Estimated by a model fitted to DFT

- hexagonal Sc5Si3(0001)/B2 ErMg(110) interface: estimated r²SCAN+rVV10 interfacial work of separation 2.25 J m⁻²
- hexagonal Tc(0001)/cubic NiAl(111) interface: estimated r²SCAN+rVV10 interfacial work of separation 4.16 J m⁻²
- La(111)/SrMoO4(112) (scheelite type) stack: estimated r²SCAN+rVV10 (remark: this method failed a lab check: a work of adhesion's change between two substrates) interfacial work of separation 1.69 J m⁻²
- hexagonal Ta5N6(0001)/fcc Co(111) interface: estimated r²SCAN+rVV10 interfacial work of separation 2.98 J m⁻²
- Pnnm PtGe2(110) on R-3m RbTmS2(10-14): estimated r²SCAN+rVV10 (remark: this method failed a lab check: work of separation) interfacial work of separation 0.76 J m⁻²
- Im-3m Na(100) on I-43d Y2C3(100): estimated r²SCAN+rVV10 interfacial work of separation 0.8 J m⁻²
- tetragonal Mn2Au(103)/L12 ScRh3(110) interface: estimated r²SCAN+rVV10 interfacial work of separation 3.66 J m⁻²
- orthorhombic BaPd(010)/C49 ZrSi2(021) interface: estimated r²SCAN+rVV10 interfacial work of separation 1.35 J m⁻²
- Pnna GeAsSe(001) on Ibam Ba2ZnBi2(010): estimated r²SCAN+rVV10 interfacial work of separation 0.56 J m⁻²
- β-W(110)/D022 NbGa3(101) interface: estimated r²SCAN+rVV10 interfacial work of separation 4.94 J m⁻²
- I41md NbAs(001) on Pm-3m HoMg(100): estimated r²SCAN+rVV10 interfacial work of separation 3.42 J m⁻²
- bcc Ta(110)/cubic BaSnO3(100) interface: estimated r²SCAN+rVV10 (remark: this method failed a lab check: work of separation) interfacial work of separation 3.22 J m⁻²